Estimates from a network trained on simulations for materials that may not exist (not simulated directly).

With ML-r2SCAN+U and HSE06, we obtain for CoIn2O4 (No. 8) a maximum shear piezoelectric charge constant of 3.06 pC/N.
With ML-r2SCAN+U and HSE06, we obtain for MgCa3Mn2O8 (No. 99) a maximum shear piezoelectric charge constant of 2.80 pC/N.
With ML-r2SCAN and HSE06, we obtain for GdBe2CuGeBi2O10 (I212121) a maximum shear piezoelectric charge constant of 10.4 pC/N.
Calculations on B2Be2GeO7 (No. 113) with ML-r2SCAN and HSE06 yield a maximum shear piezoelectric charge constant of 0.68 pC/N.
Calculations on Ba2B2S5 (No. 1) with ML-r2SCAN+rVV10 and r2SCAN yield a maximum shear piezoelectric charge constant of 14.9 pC/N.
With ML-r2SCAN and PBEsol+U, we obtain for GaCr3TiO8 (No. 160) a maximum shear piezoelectric charge constant of 2.69 pC/N.
With ML-r2SCAN+rVV10 and r2SCAN, we obtain for Ag2TiGeTe4 (I-42m) a maximum shear piezoelectric charge constant of 11.5 pC/N.
With ML-r2SCAN+rVV10 and r2SCAN, we obtain for Sb2Se2Te (No. 160) a maximum shear piezoelectric charge constant of 93 pC/N.
Calculations on TeO (P1) with ML-r2SCAN+rVV10 and r2SCAN yield a maximum shear piezoelectric charge constant of 161 pC/N.
Calculations on NaDyNiSeO6 (P21) with ML-r2SCAN+U and HSE06 yield a maximum shear piezoelectric charge constant of 6.5 pC/N.
Calculations on KFe(HPS3)2 (No. 186) with ML-r2SCAN+U and HSE06 yield a maximum shear piezoelectric charge constant of 10.3 pC/N.
Calculations on Ag2ZnSiSe2O2 (Fmm2) with ML-r2SCAN yield a maximum shear piezoelectric charge constant of 16.0 pC/N.
With ML-r2SCAN, we obtain for YInGe2N4 (No. 26) a maximum shear piezoelectric charge constant of 12.5 pC/N.
With ML-r2SCAN+rVV10 and r2SCAN, we obtain for AlScSe3 (No. 160) a maximum shear piezoelectric charge constant of 7.1 pC/N.
Calculations on Rb2Te3 (Cmc21) with ML-r2SCAN+rVV10 and r2SCAN yield a maximum shear piezoelectric charge constant of 26.8 pC/N.
With ML-r2SCAN, we obtain for ZrAlCN (No. 156) a maximum shear piezoelectric charge constant of 12.5 pC/N.
Calculations on Ti2FeO4 (No. 43) with ML-r2SCAN+U and HSE06 yield a maximum shear piezoelectric charge constant of 4.9 pC/N.
With ML-r2SCAN+rVV10 and r2SCAN, we obtain for OS (No. 5) a maximum shear piezoelectric charge constant of 13.8 pC/N.
Calculations on CaFeTi(NbO4)3 (R3c) with ML-r2SCAN+U and HSE06 yield a maximum shear piezoelectric charge constant of 13.4 pC/N.
Calculations on Ba2YAlS5 (No. 36) with ML-r2SCAN yield a maximum shear piezoelectric charge constant of 7.5 pC/N.
With ML-r2SCAN, we obtain for BaZrC3O9 (P-6c2) a maximum shear piezoelectric charge constant of 3.9 pC/N.
Calculations on Al4In3Ga2N9 (I-42m) with ML-r2SCAN yield a maximum shear piezoelectric charge constant of 4.4 pC/N.
Calculations on Ca2ZnAs2 (No. 36) with ML-r2SCAN+rVV10 and r2SCAN yield a maximum shear piezoelectric charge constant of 36 pC/N.
Calculations on MnBGaTe4 (I-4) with ML-r2SCAN+rVV10 and r2SCAN yield a maximum shear piezoelectric charge constant of 5.0 pC/N.
With ML-r2SCAN+rVV10 and r2SCAN, we obtain for Ag2MgGeTe4 (No. 121) a maximum shear piezoelectric charge constant of 5.1 pC/N.
Calculations on Hf2Pd2InSb (No. 122) with ML-r2SCAN yield a maximum shear piezoelectric charge constant of 1.94 pC/N.
With ML-r2SCAN+rVV10 and r2SCAN, we obtain for Cu2CdSiSe2S2 (No. 42) a maximum shear piezoelectric charge constant of 8.0 pC/N.
Calculations on GeInS2 (No. 122) with ML-r2SCAN yield a maximum shear piezoelectric charge constant of 45 pC/N.
With ML-r2SCAN+rVV10 and r2SCAN, we obtain for Ag2GeSe2O (No. 36) a maximum shear piezoelectric charge constant of 17.8 pC/N.
With ML-r2SCAN, we obtain for HgIn4P4Se (No. 160) a maximum shear piezoelectric charge constant of 5.3 pC/N.
With ML-r2SCAN, we obtain for Ca2SbN3 (Cmc21) a maximum shear piezoelectric charge constant of 33.0 pC/N.
With ML-r2SCAN+rVV10 and r2SCAN, we obtain for Y2ScHSeS4 (No. 4) a maximum shear piezoelectric charge constant of 6.7 pC/N.